Estimated by a model fitted to DFT

surrogate hybrid DFT (HSE06) predicts that a S–Cu defect pair (S_O–Cu_Si) in α-quartz silicon(IV) oxide (space group P3_221, #154) (remark: shallow levels aren't counted) has a double donor level (1+/2+) above E_v of 1.57 eV.

ML-hybrid DFT (HSE06) predicts that a Si–La defect pair (Si_O–La_Hf) in hafnium zirconate (space group Pc, #7) (chemically ordered alloy) (remark: shallow levels aren't counted) has a transition level (1+/3+) above E_v of 2.88 eV.

estimated hybrid DFT (HSE06) gives a vacancy–C defect pair (V_Si–C_O) in hafnium(IV) silicate (space group I4_1/amd, #141) (remark: shallow levels aren't counted) a transition level (4+/5+) above E_v of 1.22 eV.

estimated hybrid DFT (HSE06) predicts that a Fe–Cr defect pair (Fe_i–Cr_i) in β-gallium sesquioxide (remark: shallow levels aren't counted) has a double donor level (1+/2+) above E_v of 3.34 eV.

surrogate hybrid DFT (HSE06) gives a Cu–vacancy defect pair (Cu_i–V_O) in sinoite (disilicon dinitride oxide) (remark: shallow levels aren't counted) a double donor level (1+/2+) above E_v of 0.5 eV.

ML-predicted hybrid DFT (HSE06) gives a Si–Nb defect pair (Si_O–Nb_Hf) in m-hafnium(IV) oxide (remark: shallow levels aren't counted) a transition level (3+/5+) above E_v of 2.23 eV.

ML-hybrid DFT (HSE06) predicts that Ti on Al's site next to interstitial H in zinc-blende AlAs (space group F-43m) (remark: shallow levels aren't counted) has an acceptor level (1−/0) above E_v of 1.63 eV.

estimated hybrid DFT (HSE06) predicts that Ga on Mo's site next to Ga on Mo's site in 2H-MoS2 (space group P63/mmc) (remark: shallow levels aren't counted) has a double acceptor level (2−/1−) above E_v of 0.49 eV.

ML-hybrid DFT (HSE06) predicts that a H–La defect pair (H_i–La_Ge) in zinc-blende SiGe (chemically ordered alloy) (remark: shallow levels aren't counted) has a donor level (0/1+) above E_v of 0.18 eV.

ML-hybrid DFT (HSE06) gives a N–Cu defect pair (N_i–Cu_Sc) in cubic scandium sesquioxide (space group Ia-3, #206) (remark: shallow levels aren't counted) a triple donor level (2+/3+) above E_v of 0.54 eV.

surrogate hybrid DFT (HSE06) gives a F–P defect pair (F_i–P_O) in hexagonal lanthanum sesquioxide (space group P-3m1, #164) (remark: shallow levels aren't counted) a transition level (2−/0) above E_v of 3.15 eV.

ML-predicted hybrid DFT (HSE06) predicts that a C–Sn defect pair (C_i–Sn_Ga) in α-gallium mononitride (remark: shallow levels aren't counted) has a triple donor level (2+/3+) above E_v of 0.64 eV.

ML-estimated hybrid DFT (HSE06) gives a Mn–Bi defect pair (Mn_i–Bi_Si) in diamond cubic elemental silicon (remark: shallow levels aren't counted) a double donor level (1+/2+) above E_v of 0.63 eV.

estimated hybrid DFT (HSE06) predicts that a Li–Sn defect pair (Li_i–Sn_C) in carbon (space group Fd-3m, #227) (remark: shallow levels aren't counted) has an acceptor level (1−/0) above E_v of 4.04 eV.

ML-hybrid DFT (HSE06) gives a Ti–Si defect pair (Ti_Ga–Si_Ga) in zinc-blende gallium monophosphide (remark: shallow levels aren't counted) a donor level (0/1+) above E_v of 1.53 eV.

estimated hybrid DFT (HSE06) gives a defect pair of substitutional Al on the Y site and substitutional Mn on the Y site in cubic Y2O3 (remark: shallow levels aren't counted) a triple acceptor level (3−/2−) above E_v of 5.59 eV.